Surrogate-model predictions

Formula; Method; Work of separation (WoS) [J/m²]
Fm-3m Ag(110) on R-3m PtCoO2(0001); ML-predicted r2SCAN+rVV10; 3.39